Among its properties, NaY(W₂O₅)₂ has an ML-estimated band gap energy of 1.0 eV.

Properties of BaTe₄Ga₂
ML-estimated bandgap: 1.2 eV